Within ML-r2SCAN meta-GGA, the F2 Sr1 (11-24) surface in No. 194 is found to have an ionisation energy of 7.1 eV.

Within ML-r2SCAN meta-GGA, the (210) surface of Cd2TiO4 in Pnma is found to have an ionisation energy of 6.7 eV.

Within ML-r2SCAN meta-GGA, the (001) surface of ZrSn2O4 in P42/mbc is found to have an ionisation energy of 5.0 eV.

the Cd3 In4 O33 Ti13 (10-11) surface in No. 143 was studied in ML-r2SCAN meta-GGA, where its ionisation energy equals 5.6 eV.

the Be1 Li4 S7 Si2 (010) surface in No. 9 was studied in ML-r2SCAN meta-GGA, where its ionisation energy equals 6.1 eV.

the C4 N5 S3 (01-2) surface in No. 2 was studied in ML-r²SCAN+rVV10, where its ionisation energy equals 6.1 eV.

Within ML-r²SCAN+rVV10, the Li1 Sb1 (100) surface in No. 14 is found to have an ionisation energy of 3.9 eV.

the I1 Na1 (001) surface in No. 139 was studied in ML-r²SCAN+rVV10, where its ionisation energy equals 6.3 eV.